{"compound": "La2Au3Hf4In", "space_group": "P-4m2", "method": "ML-r2SCAN", "predicted energy gap [eV]": 0.0}
{"compound": "Mn3SiSe2F6", "space_group": "P6322", "method": "ML-r²SCAN+U", "predicted energy gap [eV]": 2.8}
{"compound": "Ti3Si", "space_group": "Cmcm", "method": "ML-r2SCAN", "predicted energy gap [eV]": 0.0}
{"compound": "AlH3Rb", "space_group": "P21/m", "method": "ML-r2SCAN", "predicted energy gap [eV]": 2.8}
{"compound": "CoWFeO6", "space_group": "P321", "method": "ML-r²SCAN+U", "predicted energy gap [eV]": 1.8}
{"compound": "BiNi5Si", "space_group": "Cmcm", "method": "ML-r2SCAN", "predicted energy gap [eV]": 0.0}
{"compound": "CuSe4Y2", "space_group": "Fd-3m", "method": "ML-r²SCAN+rVV10", "predicted energy gap [eV]": 0.0}
{"compound": "Cu3Tc5", "space_group": "P4/mmm", "method": "ML-r2SCAN", "predicted energy gap [eV]": 0.0}